Au2O3 (Fdd2) by ML-r2SCAN+rVV10 => bulk modulus 107 GPa
Ag alloyed with Fe (T = 500 K) by ML-r2SCAN => free energy change per solute atom on segregation from the bulk to grain boundaries -0.10 eV
tetragonal Mg2TaO4 (I4_1/amd), neutral oxygen monovacancy (V_O), at the O-rich extreme by ML-r2SCAN+U => defect formation energy 6.12 eV
orthorhombic MgNiP3Ru3O14 (Imma) by ML-r2SCAN+U and HSE06 => static dielectric constant κ 8.7
monoclinic Hf2Zr7Sc2Si4B3 (Cm), neutral scandium monovacancy (V_Sc), at the Sc-rich extreme by ML-r2SCAN => defect formation energy 3.21 eV
amorphous (Ta2O5)0.278(GeO2)0.403(La2O3)0.111(SiO2)0.208 by ML-r2SCAN (remark: a learned potential made the glass) => εs 12.6
rhombohedral NaLi3Y8Ni4O24 (R-3) by ML-r2SCAN+U => mh* 6.2 mₑ
Hf5Ta2O12 (C2/m), (11-1) surface by ML-r2SCAN => E_vac − EF 3.29 eV
AlxGa1−xAs (x = 0.4375)–Ge heterointerface (substrate: Si0.6875Ge0.3125(001)) by ML-HSE06 with spin–orbit coupling (remark: this method failed a lab check) => conduction band step from Al0.4375Ga0.5625As to Ge -0.09 eV
amorphous W52Al35Si13 oxide by ML-r2SCAN+rVV10 (remark: a learned potential made the glass) => density ρ 4.53 g/cc
amorphous Si29Hf25Ga24Ge22 oxide by ML-r2SCAN (remark: a learned potential made the glass) => εs 8.7
MoSe2 (R3m), Nb on Mo's site by ML-r2SCAN+rVV10 with HSE06 band edges (remark: further charges may be stable) => (-1/0) level relative to the valence band maximum 0.06 eV